- HfNbB4 in P6/mmm, (10-12) surface: ML-RPBE H adsorption energy (RPBE) -0.65 eV
- zinc sulfide in F-43m, (110) surface, from the bulk band edges: ML-r2SCAN+rVV10 VBM depth below vacuum 6.34 eV
- junction between GaP0.375As0.625 and Al0.6875In0.3125P, strained to AlAs (001): ML-HSE06 with spin–orbit coupling (remark: this method failed a lab check) conduction band step from the first layer to the second layer -0.19 eV
- MnPd2F6 in P3m1: ML-r2SCAN+U (remark: without LO-TO splitting) highest optical phonon frequency at Γ 496 cm^-1